Machine-learning estimates, not calculations

{"formula": "film of monoclinic NbSb2(20-1) on hexagonal Cd(10-10)", "xc": "ML-r2SCAN+rVV10", "work of separation [J m⁻²]": 1.1}
{"formula": "film of α-Ta(110) on orthorhombic YGe(001)", "xc": "ML-r2SCAN+rVV10", "work of separation [J m⁻²]": 2.9}
{"formula": "film of cubic Ca(110) on cubic K2O(110)", "xc": "ML-r2SCAN+rVV10", "remark": "this method failed a lab check: work of separation", "work of separation [J m⁻²]": 1}
{"formula": "film of hexagonal Cr2AlC(0001) on tetragonal ZrO2(100)", "xc": "ML-r2SCAN+rVV10", "remark": "this method failed a lab check: work of separation", "work of separation [J m⁻²]": 1.9}
{"formula": "film of hexagonal Ti2AlC(0001) on B27-TiB(001)", "xc": "ML-r2SCAN+rVV10", "work of separation [J m⁻²]": 4.4}
{"formula": "film of monoclinic HfTe3(001) on orthorhombic CaAg(001)", "xc": "ML-r2SCAN+rVV10", "work of separation [J m⁻²]": 1.6}
{"formula": "P21/c NdCuS2(001) on I4/mmm Na2HgO2(110)", "xc": "ML-r2SCAN+rVV10", "work of separation [J m⁻²]": 0.7}
{"formula": "Pmmn RuB2(001) on P4/mmm FePt(001)", "xc": "ML-r2SCAN+rVV10", "work of separation [J m⁻²]": 4}